Predictions of a model fitted to DFT for real and hypothetical materials

We ran ML-r2SCAN+rVV10 on Pbam Bi2Al4O9(100) on Pna21 ZnSiN2(100) (remark: this method failed a lab check) and found that its work of separation is 1.23 J/m².
When tetragonal FePt(100) deposited on NaCl-type HoS(100) is calculated with ML-r2SCAN+rVV10 (remark: this method failed a lab check), the work of separation is 2.85 J/m².
When cubic NaBr(100) deposited on rutile CoF2(100) is calculated with ML-r2SCAN+rVV10 (remark: this method failed a lab check), the work of separation is 0.37 J/m².
We ran ML-r2SCAN+rVV10 on tetragonal MnIr(110) deposited on orthorhombic SrN6(011) (remark: this method failed a lab check) and found that its work of separation is 1.42 J/m².
When cubic NaF(100) deposited on α-W(110), coincidence cell 2 is calculated with ML-r2SCAN+rVV10 (remark: this method failed a lab check), the work of separation is 0.58 J/m².
We ran ML-r2SCAN+rVV10 on trigonal NiTe2(0001) deposited on tetragonal AgAuF4(100) (remark: this method failed a lab check) and found that its work of separation is 0.63 J/m².
We ran ML-r2SCAN+rVV10 on orthorhombic Ta5B6(010) deposited on monoclinic CuAl(10-1) (remark: this method failed a lab check) and found that its work of separation is 3.93 J/m².
We ran ML-r2SCAN+rVV10 on scheelite-type HfGeO4(001) deposited on rhombohedral Ga3PO7(11-20) (remark: this method failed a lab check) and found that its work of separation is 1.65 J/m².
We ran ML-r2SCAN+rVV10 on tetragonal TiH2(101) deposited on TiO2(112) [I41/amd] (remark: this method failed a lab check) and found that its work of separation is 1.27 J/m².
When B2 HoRh(100) deposited on cubic BeS(110) is calculated with ML-r2SCAN+rVV10 (remark: this method failed a lab check), the work of separation is 1.74 J/m².
We ran ML-r2SCAN+rVV10 on tetragonal ZrO2(001) deposited on monoclinic Nb6C5(110) (remark: this method failed a lab check) and found that its work of separation is 2.21 J/m².
When cubic La2O3(110) deposited on antifluorite Li2O(111) is calculated with ML-r2SCAN+rVV10 (remark: this method failed a lab check), the work of separation is 0.89 J/m².
We ran ML-r2SCAN+rVV10 on scheelite-type CaZnF4(001) deposited on cubic Cs2PbCl6(100) (remark: this method failed a lab check) and found that its work of separation is 0.23 J/m².
We ran ML-r2SCAN+rVV10 on I4/m Nb5Se4(110) on P-3m1 ZrS2(0001) (remark: this method failed a lab check) and found that its work of separation is 0.66 J/m².
When α-GaGeTe(0001) deposited on tetragonal Pr2O2Te(101) is calculated with ML-r2SCAN+rVV10 (remark: this method failed a lab check), the work of separation is 0.38 J/m².
We ran ML-r2SCAN+rVV10 on P63/mmc Zr2InN(0001) on Fm-3m Cu(110), fit 2 (remark: this method failed a lab check) and found that its work of separation is 3.88 J/m².